ML estimates for real and hypothetical materials (not calculations)

HfP4 (space group P21/c) by ML-DFT (r2SCAN) → ρλ along the worst axis 90 ×10⁻¹⁶ Ω m²